These calculated values have been blurred a little, so none is exact

Task: estimate the approximate HSE06 result for a nearest-neighbor pair of N on the O site and an In atom occupying a Hf site in monoclinic HfO2.
Answer: stabilization energy of the pair in In_Hf(-1) + N_O(+4) → In_Hf–N_O(+3) 1.81 eV